Estimates from a network trained on simulations for known or invented materials (not calculations).

With ML-r²SCAN, we obtain for amorphous Ca54Hf46 oxide (remark: a learned potential made the glass) an ε(0) of 15.6.

With ML-r²SCAN, we obtain for amorphous Hf79La15Si6 oxide (remark: a learned potential made the glass) an ε(0) of 19.0.